Estimates from a network trained on simulations for materials that may not exist:

ML-r2SCAN+rVV10 with HSE06 band edges gives F$_{Se}$ in orthorhombic Cu2 K1 Nb1 Se4 (Ama2, orthorhombic) (remark: further charges may be stable) a (0/+) thermodynamic transition level above the valence band edge of 1.34 eV.
ML-r2SCAN with HSE06 band edges predicts that PdSb2 on AlGaN2(0001) (remark: this method failed a lab check) has a barrier height Φ$_{Bn}$ of 1.54 eV.
ML-r2SCAN+rVV10 predicts that monoclinic Al2 Br2 F2 Sn1 (C2/m, monoclinic) has a hole effective mass of 0.68 m₀.
ML-r2SCAN predicts that monoclinic Al9 N1 O23 Sc2 Si1 Y4 (C2, monoclinic) has a bulk modulus B of 175 GPa.